Output of a DFT surrogate for known or invented materials (not calculations):

Formula	Space group	Method	Isochoric specific heat at 298 K [J/(g K)]
Mg5Al2S4O20	P1	ML-r²SCAN+U	0.786
Bi1 In1 Se3	P-31m	ML-r²SCAN+rVV10	0.217
S1 Se1 Te2 Zn4	I-42m	ML-r²SCAN+rVV10	0.300
F6 Ge1 Mg1	R-3	ML-DFT (r2SCAN)	0.745
Nd1 O1 P1 Sr1	P-3m1	ML-DFT (r2SCAN)	0.330
As2 Ru2 Sr1	I4/mmm	ML-DFT (r2SCAN)	0.264
Ca4 Ge1 O1 Sb1	I4mm	ML-r²SCAN+rVV10	0.432
Co2 O3 S2 Sc2	Imm2	ML-DFT (r2SCAN)	0.582